Rough figures, taken from calculations and perturbed at random.

With exchange and correlation described by approximate r²SCAN+rVV10 with HSE06 band edges, the barrier height for electrons going from ZrO2 to MoS2 for a R3m MoS2(0001)/P42/nmc ZrO2(101) junction is about -1.1 eV.
Approximate r²SCAN+rVV10 with HSE06 band edges predicts the barrier height for electrons going from HgI2 to GeSb2Te4 for a R-3m GeSb2Te4(0001)/P42/nmc HgI2(001) junction to be about 0.02 eV.
Density functional theory with approximate r²SCAN+rVV10 with HSE06 band edges puts the barrier height for electrons going from C to ZrO2 for a P42/nmc ZrO2(001)/Fd-3m C(100) junction at -3.34 eV.
With exchange and correlation described by approximate r²SCAN+rVV10 with HSE06 band edges, the barrier height for electrons going from Si to Rb2Se for a Fm-3m Rb2Se(111)/Fd-3m Si(111) junction is 1.76 eV.
Density functional theory with approximate r²SCAN+rVV10 with HSE06 band edges puts the barrier height for electrons going from YPO4 to HfO2 for Fm-3m HfO2(111) on I41/amd YPO4(100) at -1.62 eV.
This section concerns a Fm-3m YN(100)/Cmce P(010) junction, whose barrier height for electrons going from P to YN in approximate r²SCAN+rVV10 with HSE06 band edges is 0.9 eV.
In this work, the barrier height for electrons going from GaN to ZrO2 for a P42/nmc ZrO2(100)/P63mc GaN(11-20) junction at the approximate r²SCAN+rVV10 with HSE06 band edges level is 0.8 eV.
Within the approximate r²SCAN+rVV10 with HSE06 band edges approximation, the barrier height for electrons going from SnS to HfGeTe4 for Cmc21 HfGeTe4(010) on Pnma SnS(100) takes the value -0.64 eV.
The approximate r²SCAN+rVV10 with HSE06 band edges barrier height for electrons going from PbSe to NdN for a Fm-3m NdN(100)/Fm-3m PbSe(110) junction (remark: 4f levels left out) is 0.27 eV.
Based on approximate r²SCAN+rVV10 with HSE06 band edges, the barrier height for electrons going from AlInP2 to SrWO4 for an I41/a SrWO4(001)/P-4m2 AlInP2(001) [zincblende (100)] junction is estimated at about -0.5 eV.
Applied to a Cmc21 Cs2S3(010)/F-43m ZnS(110) junction, approximate r²SCAN+rVV10 with HSE06 band edges gives the barrier height for electrons going from ZnS to Cs2S3 as 2.1 eV.
Checked the approximate r²SCAN+rVV10 with HSE06 band edges barrier height for electrons going from ZrO2 to InN for a P63mc InN(0001)A/P42/nmc ZrO2(101) junction and got about -2.90 eV.
Density functional theory with approximate r²SCAN+rVV10 with HSE06 band edges puts the barrier height for electrons going from CuInO2 to Ga2S3 for a Cc Ga2S3(010)/R-3m CuInO2(11-20) junction at 1.2 eV.
The value we adopt for the approximate r²SCAN+rVV10 with HSE06 band edges barrier height for electrons going from TaBO4 to Ta2O5 of a C2/c Ta2O5(110)/I41/amd TaBO4(110) junction is about 1.71 eV.
Approximate r²SCAN+rVV10 with HSE06 band edges | a R-3m TlBiS2(01-12)/P63mc ZnS(10-10) [4H polytype] junction | barrier height for electrons going from ZnS to TlBiS2 | about -2.1 eV
